## disilicon dinitride oxide (100) [Cmc21] on germanium(111) [Fd-3m], fit 2
ML-r²SCAN+rVV10 results
remark: this method failed a lab check
work of separation: 2.34 J/m²

## ordered Zr2Sn0.5Si0.5 (#124), (001) surface
ML-r²SCAN results
surface energy: 1.86 J/m²

## O4 Sb2 Zn1 (#135), aluminum substituting for zinc, in the growth that favours it most
ML-r²SCAN with HSE06 band edges results
remark: further charges may be stable
formation energy with Fermi level in mid gap: -0.11 eV

## amorphous Ba0.9Al0.1O1.05 on GaN
ML-r²SCAN with hybrid band edges results
remark: a learned potential made the glass; this method failed a lab check
electron barrier: 0.92 eV

## amorphous Fe33Ni43Nb14W10
ML-r²SCAN results
remark: a learned potential made the glass; the modulus is about 15% above a fully relaxed glass's
Young's modulus: 144 GPa

## O3 Ti1 Tl2 (#63)
ML-HSE06 with spin-orbit coupling where it matters, over all directions results
electron effective mass: 0.56 electron masses

## In0.75Ga0.25As/In0.8125Ga0.1875As0.4375P0.5625 heterojunction on a (001) InP substrate
ML-HSE06+SOC results
remark: this method failed a lab check
electron barrier from the first layer into the second: 0.26 eV

## 2L-ScAgP2S6
ML-r²SCAN+rVV10 results
remark: this method failed a lab check
work of separation: 0.242 J/m²

## Nb1 O4 Rh1 (#60), neutral missing rhodium atom, Rh-rich
ML-r²SCAN results
formation energy: 2.89 eV

## Ac2 Ni1 O4 (#2)
ML-HSE results
electronic permittivity: 4.44

## Al1 C2 W2 Zr1 (#194)
ML-r²SCAN results
bulk modulus: 242 GPa

## P63/mmc Re(0001) on Pnma Ca3SnO(100)
ML-r²SCAN+rVV10 with HSE06 band edges results
remark: this method failed a lab check
electron barrier: 0.67 eV

## Cl2 Cu1 F1 Rb1 (#140)
ML-r²SCAN results
electron effective mass: 2.49 electron masses

## Hf2 N1 Ni1 (#194)
ML-r²SCAN results
bulk modulus: 190 GPa

## Si-Al-Sc-O-N glass (cation ratio Si:Al:Sc = 72:20:8, N/(N+O) = 0.24)
ML-HSE results
remark: a learned potential made the glass
predicted gap with tail states: 4.49 eV

## Ac3 Ca1 Mn4 O12 (#38)
ML-r²SCAN+U results
predicted band gap: 0.00 eV